At the ML-r²SCAN level, a-SiO₂/(Ba,P)O_x/a-HfO₂ (Ba:P = 75:25 in the interlayer) (remark: a learned potential made the glass; this method failed a lab check; the HfO2 is largely crystalline) shows a threshold-voltage change (ΔV_TH) of -1.179 V.
At the ML-r2SCAN with HSE06 band edges level, interstitial H in SrSeO4 in Pnma (in the growth that favours it most) (remark: further charges may be stable) shows an energy of defect formation with the Fermi level at the gap centre of 0.87 eV.
According to ML-HSE, a vacant Zn site in triclinic Cr₂ZnTeSe₃ in P1 (remark: further charges may be stable) has a (0/−1) defect level above the top of the valence band of 0.23 eV.
According to ML-HSE, AgSnF3 in Imma has a predicted bandgap of 3.23 eV.
According to ML-HSE, orthorhombic Ca₄NTeSe₂ in Cmcm has a predicted bandgap of 0.05 eV.
According to ML-r²SCAN, the (100) surface of In2O3 in Pnma (from the bulk band edges) has a valence band maximum below the vacuum level of 6.90 eV.
At the ML-r2SCAN with HSE06 band edges level, a Si-on-N substitution in hexagonal YZn₃N₃ (yttrium zinc nitride) in P6₃/mmc (remark: further charges may be stable) shows a (0/−1) defect level above the top of the valence band of 1.00 eV.
According to ML-r²SCAN, hexagonal Ta₇MoN₈ (tantalum molybdenum nitride) in P6̄2m (remark: without LO-TO splitting) has a maximum zone-center phonon frequency (no LO-TO splitting) of 654 1/cm.
At the ML-r2SCAN+rVV10 level, bilayer CuI (remark: this method failed a lab check) shows a work of separation W_sep of 0.255 J/m^2.
According to ML-HSE06 + spin-orbit coupling, the AlAs/AlₓGa₁₋ₓAs (x = 0.375) heterojunction (substrate: In₀.₁₈₇₅Al₀.₈₁₂₅P(110)) (remark: this method failed a lab check) has a ΔE_v (AlAs relative to Al₀.₃₇₅Ga₀.₆₂₅As) of -0.38 eV.
At the ML-r2SCAN with HSE06 band edges level, a Cd-on-Y substitution in cubic Y₂(CO₃)₃ (diyttrium tricarbonate) in I2₁3 (in the growth that favours it most) (remark: further charges may be stable) shows an energy of defect formation with the Fermi level at the gap centre of -0.09 eV.
According to ML-r2SCAN+rVV10 with HSE06 band edges, R-3c Al2O3(0001) on Cmc21 Zn2PN3(100) has a ΔE_v (Al₂O₃ relative to Zn₂PN₃) of -1.93 eV.